Learned estimates of DFT results for materials that may not exist:

non-crystalline Ga₂₃Ge₁₅Se₆₂ / ML-HSE (remark: a learned potential made the glass) / predicted gap without tail states: 2.3 eV
non-crystalline Si₀.₈Sr₀.₀₉Al₀.₀₆Ti₀.₀₅O₁.₇₄₂N₀.₀₉₂ / ML-HSE (remark: a learned potential made the glass) / predicted gap with tail states: 4.2 eV
amorphous Ge11As6Te60Se23 / ML-HSE (remark: a learned potential made the glass) / predicted gap without tail states: 1.4 eV
amorphous Ge79Mg13Ta8 oxide / ML-HSE (remark: a learned potential made the glass) / predicted gap with tail states: 4.6 eV
amorphous Ge26Si16As7Te45Se6 / ML-r²SCAN+D3 (remark: a learned potential made the glass) / predicted gap without tail states: 1.1 eV
amorphous Al51Si40Sr9 oxynitride with 21% N / ML-r²SCAN (remark: a learned potential made the glass) / predicted gap with tail states: 3.5 eV
amorphous Al67La18Ta9Si6 oxide / ML-HSE (remark: a learned potential made the glass) / predicted gap with tail states: 5.4 eV
non-crystalline As₁₇Se₅₀Te₃₃ / ML-HSE (remark: a learned potential made the glass) / predicted gap without tail states: 1.6 eV
non-crystalline 48.7La₂O₃-25.2Al₂O₃-26.1SiO₂ (mol%) / ML-r²SCAN (remark: a learned potential made the glass) / predicted gap with tail states: 4.2 eV
amorphous Al54As46 oxide / ML-HSE (remark: a learned potential made the glass) / predicted gap with tail states: 4.8 eV
amorphous Si47Al37Y16 oxynitride with 32% N / ML-r²SCAN (remark: a learned potential made the glass) / predicted gap with tail states: 3.5 eV
non-crystalline S₂₅Ga₁₃Si₁₀Te₅₂ / ML-HSE (remark: a learned potential made the glass) / predicted gap without tail states: 1.6 eV
non-crystalline Ga₂₃Ge₆Se₄₈Te₂₃ / ML-HSE (remark: a learned potential made the glass) / predicted gap without tail states: 1.7 eV
non-crystalline As₂₉S₁₉Se₅₂ / ML-r²SCAN+D3 (remark: a learned potential made the glass) / predicted gap without tail states: 1.8 eV
amorphous Si60Al40 oxynitride with 24% N / ML-HSE (remark: a learned potential made the glass) / predicted gap with tail states: 4.7 eV
amorphous As55Te45 / ML-HSE (remark: a learned potential made the glass) / predicted gap without tail states: 1.4 eV